Approximate values from a learned model for materials that may not exist (not calculations)

Task: estimate the ML-HSE06, on the structure from r2SCAN result for Ti₂TeO₆ (P321, trigonal).
Answer: optical dielectric constant ε_∞ calculated with HSE06 6.07

Q: What does ML-HSE06 give for SrCaFe₂O₅ (strontium calcium iron oxide) (P2₁2₁2₁, orthorhombic)?
A: The high-frequency dielectric constant is 4.43.

Task: estimate the ML-HSE06 result for Sm3TaO7 (Cmcm).
Answer: high-frequency dielectric constant 4.12

Task: estimate the ML-r²SCAN result for Bi₂Sn₂Te₅ (bismuth tin telluride) (P3̄m1, trigonal).
Answer: ε_elec from r2SCAN 31.2

Task: estimate the ML-r²SCAN result for CeNpS₃ (cerium neptunium sulfide) (Pnma, orthorhombic).
Answer: high-frequency dielectric constant 8.5

Q: What does ML-HSE06 give for Ag2ZnGeSe2S2 (Fmm2)?
A: The high-frequency dielectric constant is 6.67.

Task: estimate the ML-PBEsol+U result for ZnF₂ (zinc fluoride) (P2₁/c, monoclinic).
Answer: high-frequency dielectric constant 2.52

Q: What does ML-HSE06 give for KCdP3O9 (P-6c2)?
A: The high-frequency dielectric constant is 2.34.

Q: What does ML-HSE06 give for MgCa₃BaSi₃O₁₁ (P4̄2₁m, tetragonal)?
A: The high-frequency dielectric constant is 2.83.

Q: What does ML-HSE06 give for Pu₃TiO₈ (plutonium titanium oxide) (Ia3̄, cubic)?
A: The high-frequency dielectric constant is 5.43.

Task: estimate the ML-r2SCANh result for CaThP₂ (calcium thorium phosphide) (R3̄m, rhombohedral).
Answer: high-frequency dielectric constant 10.1

Task: estimate the ML-r²SCAN result for Ba₂Sr₂PbO₆ (barium strontium lead oxide) (P4₂/mmc, tetragonal).
Answer: ε_elec from r2SCAN 4.03

Task: estimate the ML-r²SCAN result for Ba₅CuMo₄O₁₈ (barium copper molybdenum oxide) (C2, monoclinic).
Answer: ε_elec from r2SCAN 4.17

Task: estimate the ML-r²SCAN result for Rb₂NbCl₆ (rubidium niobium chloride) (I4/mmm, tetragonal).
Answer: ε_elec from r2SCAN 3.20

Q: What does ML-r²SCAN give for RbZnSiAgSe₅ (Cmme, orthorhombic)?
A: The ε_elec from r2SCAN is 5.80.

Q: What does ML-r2SCANh give for ScSnNbO6 (P-6)?
A: The high-frequency dielectric constant is 4.69.

Q: What does ML-r²SCAN give for Pb₁₀C₅Br₁₀N₆O₉ (P1, triclinic)?
A: The high-frequency dielectric constant is 4.66.

Task: estimate the ML-HSE06 result for Ba6Sr2Zn4MoW3N16 (P21/c).
Answer: high-frequency dielectric constant 5.25

Task: estimate the ML-r2SCAN and r2SCAN+rVV10 result for LaKP₂S₆ (P2₁/c, monoclinic).
Answer: high-frequency dielectric constant 4.62

Q: What does ML-HSE06 give for Mg2HgZnS4 (I-42m)?
A: The high-frequency dielectric constant is 4.84.

Task: estimate the ML-HSE06 result for MnCuSbO₄F₂ (Pna2₁, orthorhombic).
Answer: high-frequency dielectric constant 3.92

Q: What does ML-r2SCANh give for Cs₆Mg₁₃CdS₁₇ (cesium magnesium cadmium sulfide) (Ibam, orthorhombic)?
A: The high-frequency dielectric constant is 3.62.

Task: estimate the ML-HSE06 result for NbV₂O₆ (niobium vanadium oxide) (P1, triclinic).
Answer: high-frequency dielectric constant 5.22

Q: What does ML-r²SCAN give for Mo₃CrLi₄K₄O₁₆ (P4̄3m, cubic)?
A: The ε_elec from r2SCAN is 2.49.